Estimates for ideal, clean interfaces

Hf2Ge(101)/Pr(0001) junction | estimated r2SCAN+rVV10 | work of separation: 2.41 J/m2